Machine-learning estimates, not calculations

surrogate r²SCAN+rVV10 gives hexagonal LaGa2(0001)/hexagonal C(0001) a work of separation of 1.4 J/m².

surrogate r²SCAN+rVV10 gives monoclinic ZnWO4(110)/orthorhombic SrZnO2(001) a work of separation of 2.07 J/m².

surrogate r²SCAN+rVV10 gives Li(110) on Sr-ended SrMoO3(001) (cubic perovskite structure) (remark: this method has passed no lab check, and failed one on pairs that react) a work of separation of 1.06 J/m².

surrogate r²SCAN+rVV10 gives cubic Ir(110)/tetragonal Y2BiO2(103) a work of separation of 2.67 J/m².